Estimated by a model fitted to DFT

Task: estimate the ML-predicted HSE06 result for a copper dopant on a tungsten site neighboring a fluorine dopant on a sulfur site in 2H-WS₂.
Answer: complex binding energy (isolated defects minus complex) for neutral defects 1.95 eV